Learned estimates of DFT results for possibly hypothetical materials:

Task: estimate the ML-r²SCAN result for ScAs on InAlAs2(110).
Answer: interface energy 0.79 J/m²

Task: estimate the ML-r²SCAN result for N3 Ti1 V2 (011) [Immm, No. 71].
Answer: surface energy 2.22 J/m²

Q: What does ML-r2SCAN+rVV10 with HSE06 band edges give for CuPd (110) on Hf-terminated SrHfO₃ (101) (orthorhombic perovskite structure)?
A: The electron barrier is 3.05 eV.

Q: What does ML-r2SCAN+rVV10 with HSE06 band edges give for AlSb (110) [F4̄3m] with a SrMg₂Sb₂ (0001) [P3̄m1] overlayer?
A: The valence offset (film less substrate) is -0.02 eV.